Values estimated by a neural network for known or invented materials (not calculations).

With ML-DFT (r2SCAN), we obtain for K3Cr(O2)4 [I-42m] a hole mass of 7.2 m_e.
Calculations on C20B22Cl2Mo2O6PdS2 [P-1, triclinic] with ML-r²SCAN+rVV10 yield a hole mass of 1.63 m_e.
Calculations on Zn3Cd3GaP17 [Pmc21, orthorhombic] with ML-r²SCAN+rVV10 yield a hole mass of 0.63 m_e.
Calculations on CeTl2Br6 [C2/c, monoclinic] with ML-r²SCAN+rVV10 yield a hole mass of 2.51 m_e.
With ML-r²SCAN+rVV10, we obtain for Sm2Ge2PdPtBr14 [Imm2] a hole mass of 2.85 m_e.
With ML-r²SCAN+rVV10, we obtain for Ba2MgUS6 [P21/c] a hole mass of 2.13 m_e.
Calculations on RbAgRuBr6 [C2, monoclinic] with ML-r²SCAN+rVV10 yield a hole mass of 5.0 m_e.
Calculations on Sc3AsSe6 [Cm, monoclinic] with ML-r²SCAN+rVV10 yield a hole mass of 0.72 m_e.
Calculations on Ba2Zn7F18 [P-1, triclinic] with ML-DFT (r2SCAN) yield a hole mass of 9.4 m_e.
Calculations on C8H6BrNS2 [P21, monoclinic] with ML-r²SCAN+rVV10 yield a hole mass of 6.1 m_e.
Calculations on PoBi4TeSe7 [Amm2] with ML-DFT (r2SCAN) yield a hole mass of 0.62 m_e.
With ML-DFT (r2SCAN), we obtain for RbCdRhF6 [Imma, orthorhombic] a hole mass of 4.5 m_e.
With ML-HSE06 with spin-orbit coupling where it matters, averaged at 300 K, we obtain for Cd3PBr2Cl [Pm, monoclinic] (carriers: both) a mean hole mass in HSE06 of 0.58 mₑ.
With ML-r²SCAN+rVV10, we obtain for Ge17H15N3S2 [P-1] a hole mass of 1.67 m_e.
Calculations on Pr3ErO6 [P-1, triclinic] with ML-DFT (r2SCAN) yield a hole mass of 4.2 m_e.
With ML-r²SCAN+rVV10, we obtain for EuBr3·6H2O [P2/c, monoclinic] a hole mass of 6.6 m_e.
With ML-r²SCAN+rVV10, we obtain for Fr3LaSc2O6 [P-3m1, trigonal] a hole mass of 2.33 m_e.
With ML-DFT (r2SCAN), we obtain for Li2Cu2ZrSe4 [C2/m, monoclinic] a hole mass of 0.57 m_e.
Calculations on LiCoSiO4 [C2] with ML-r²SCAN+U yield a hole mass of 6.4 m_e.
Calculations on SrZrSi3O9 [Cmc21, orthorhombic] with ML-DFT (r2SCAN) yield a hole mass of 4.3 m_e.
With ML-r²SCAN+rVV10, we obtain for Mg3I3ClF2 [Cc, monoclinic] a hole mass of 1.49 m_e.
Calculations on Na3LiPu2O6 [C2/m] with ML-DFT (r2SCAN) yield a hole mass of 13.7 m_e.
Calculations on Na9Al2Ge2P7 [I4/mmm, tetragonal] with ML-r²SCAN+rVV10 yield a hole mass of 1.32 m_e.
Calculations on Bi3AlS6 [Cmc21] with ML-r²SCAN+rVV10 yield a hole mass of 1.43 m_e.
Calculations on CsRb4Cl5 [R-3m, rhombohedral] with ML-r²SCAN+rVV10 yield a hole mass of 5.3 m_e.
Calculations on NaBeVO4 [P-31c] with ML-DFT (r2SCAN) yield a hole mass of 3.3 m_e.
Calculations on MgZnSe2 [Pmc21] with ML-r²SCAN+rVV10 yield a hole mass of 1.09 m_e.
With ML-DFT (r2SCAN), we obtain for Li2Mg2W2O9 [P3c1, trigonal] a hole mass of 4.2 m_e.
With ML-r²SCAN+rVV10, we obtain for Sn4H4CuN3O3 [Pnma, orthorhombic] a hole mass of 1.57 m_e.
Calculations on Ca12Al2SnAs10Pb3O46 [Pmn21] with ML-DFT (r2SCAN) yield a hole mass of 10.3 m_e.
Calculations on Ra2InGaTe5 [Cmc21] with ML-DFT (r2SCAN) yield a hole mass of 0.91 m_e.
With ML-DFT (r2SCAN), we obtain for Mn4Ni2O7(OH)2·H2O [Imm2] a hole mass of 3.3 m_e.